Surrogate-model predictions

formula; theory; remark; work of separation [J/m²]
P63/mmc TaS2(0001) on Cccm SrGa2Te4(110); surrogate r²SCAN+rVV10; this method failed a lab check: work of separation; 0.39
Nb(110) on Ga2O3(100) (β-gallia structure); surrogate r²SCAN+rVV10; this method failed a lab check: a work of adhesion's change between two substrates; 1.66
Li3Sb(111) with a Ti2O(0001) overlayer; surrogate r²SCAN+rVV10; this method failed a lab check: work of separation; 1.48
LaSb(100) with a Dy(0001) overlayer; surrogate r²SCAN+rVV10; -; 1.61
Pm-3m Fe4N(110) on Im-3m Li(110); surrogate r²SCAN+rVV10; -; 2.04
P-4m2 AlInAs2(112) [zincblende (110)] on Pm-3m CsPbF3(110); surrogate r²SCAN+rVV10; -; 0.68
Fe2B(211) with a tetragonal MoO2(101) overlayer; surrogate r²SCAN+rVV10; -; 2.3
As(0001) with a PtTe2(0001) overlayer; surrogate r²SCAN+rVV10; -; 0.35